At the ML-r2SCAN shifted to the HSE06 gap level, Cu2(OH)3F (P2_1/c, No. 14) shows an E_onset (direct absorption, α = 1/μm) of 4.18 eV.
At the ML-r2SCAN shifted to the HSE06 gap level, BaBeHf2N4 (P6_3/mmc, No. 194) shows an E_onset (direct absorption, α = 1/μm) of 2.51 eV.
According to ML-r2SCAN shifted to the HSE06 gap, Fr2NaScF6 (Fm-3m) has an E_onset (direct absorption, α = 1/μm) of 8.98 eV.
According to ML-r2SCAN+U shifted to the HSE06 gap, Sr5La3Mn4Se4O24 (P-1, No. 2) has an E_onset (direct absorption, α = 1/μm) of 2.31 eV.
According to ML-r2SCAN+U shifted to the HSE06 gap, Na2Co(HPO3)2 (P2_12_12_1, No. 19) has an E_onset (direct absorption, α = 1/μm) of 5.26 eV.
At the ML-r2SCAN shifted to the HSE06 gap level, NiGaRhO4 (P2, No. 3) shows an E_onset (direct absorption, α = 1/μm) of 3.16 eV.
According to ML-r2SCAN shifted to the HSE06 gap, SrNd4Ti4O15 (Cmc2_1, No. 36) has an E_onset (direct absorption, α = 1/μm) of 4.45 eV.
According to ML-r2SCAN shifted to the HSE06 gap, magnesium hydroxyfluoride (P2_12_12_1, No. 19) has an E_onset (direct absorption, α = 1/μm) of 7.47 eV.